formula & space group & system & method & remark & result \\
\hline
amorphous Al57Si43 oxynitride with 24% N & - & - & ML-r2SCAN with HSE06's shift & a learned potential made the glass; this method failed a lab check & predicted Tauc gap 5.42 eV \\
ZnGeP$_{2}$(110) surface & #115 & from the bulk band edges & ML-r2SCAN & - & ionization energy 5.22 eV \\
Si0.28125Ge0.71875/Ge0.96875Sn0.03125 on Si(001) & - & - & ML-HSE06 + SOC & this method failed a lab check & hole barrier from the first layer into the second -0.38 eV \\
Sc$_{2}$GaGe & #11 & - & ML-r2SCAN & - & plasma frequency 3.54 eV \\
Ba7Ca16BeCl48 & P31m & - & ML-r2SCAN & - & bulk modulus 26.2 GPa \\
Rh$_{4}$TcO$_{8}$(11$\bar{2}$3) surface & #166 & - & ML-r2SCAN & - & surface energy 1.34 J/m² \\
Na$_{2}$ScIO$_{6}$ & #146 & O self-interstitial & ML-r2SCAN with HSE06 band edges & further charges may be stable & transition level above valence band (+1/0) 1.55 eV \\
Mn$_{4}$Nb$_{2}$Tc$_{3}$F$_{18}$ & #136 & - & ML-HSE06 & - & electronic permittivity 2.87 \\
GeSi$_{4}$O$_{2}$S$_{4}$ & #3 & - & ML-r2SCAN & - & formation energy -1.15 eV per atom \\
Sr$_{2}$Zn$_{2}$TeO$_{7}$(001) surface & #5 & - & ML-r2SCAN & - & ionization energy 4.56 eV \\
amorphous ScSiO$_{x}$N$_{y}$ (Sc:Si = 78:22, O:N = 67:33) & - & - & ML-r2SCAN & a learned potential made the glass & formation energy -2.75 eV/atom \\
KAlSe$_{2}$ & #122 & - & ML-r2SCAN & - & mean linear thermal expansion at 300 K 19.9 ppm/K \\
amorphous La56Si27Al17 oxide & - & - & ML-HSE06 & a learned potential made the glass & predicted gap with tail states 5.46 eV \\
amorphous Ge$_{0.28}$Si$_{0.1}$Sb$_{0.09}$Se$_{0.39}$S$_{0.14}$ & - & - & ML-r2SCAN+D3 & a learned potential made the glass & formation energy -0.21 eV/atom \\
amorphous Hf-Si-Ba-O-N (cation ratio Hf:Si:Ba = 46:31:23, N/(N+O) = 0.64) & - & - & ML-r2SCAN+rVV10 & a learned potential made the glass & density 6.74 g/cm³ \\
amorphous Ta$_{0.63}$Ge$_{0.18}$Si$_{0.1}$W$_{0.09}$O$_{2.405}$ & - & - & ML-r2SCAN+rVV10 & a learned potential made the glass & formation energy -2.72 eV/atom \\
crystalline NbRu/amorphous HfO$_{2}$ stack & - & - & ML-r2SCAN & a learned potential made the glass; this method failed a lab check & effective work function 4.07 eV \\
SrSnO$_{3}$–NaSbO$_{3}$ heterointerface, coherently strained to (001)-oriented YGaO$_{3}$ & - & - & an ML model of a dielectric-dependent hybrid + SOC & this method failed a lab check & hole barrier from the first layer into the second 0.27 eV \\
TiCoIrZn & #28 & - & ML-r2SCAN & - & bulk modulus 188 GPa \\
CsNp$_{3}$O$_{9}$ & #2 & - & ML-r2SCAN+U & - & bulk modulus 56 GPa \\
YKS$_{2}$ & #18 & - & ML-r2SCAN & - & static dielectric constant 11.6 \\
LiSrAs & #194 & - & ML-r2SCAN & - & electronic permittivity 7.53 \\
Li$_{3}$S$_{6}$Sr$_{2}$U & #12 & temperature: 300 & ML-r2SCAN+rVV10 & - & mean lattice thermal conductivity with one isotope of each element at 300 K by the Boltzmann equation in r2SCAN 1.84 W/(m K) \\
HfC/Si(110) interface, with Ba segregated at the interface & - & - & ML-r2SCAN with HSE06 band edges & this method failed a lab check & electron barrier 0.41 eV \\